Within ML-HSE06, AsPS3 [Ima2] is found to have an electronic permittivity of 4.7.
Within ML-r2SCAN with HSE06's shift, Si32.4B5.7O39N22.9 glass (remark: a learned potential made the glass; this method failed a lab check) is found to have a predicted Tauc gap of 5.3 eV.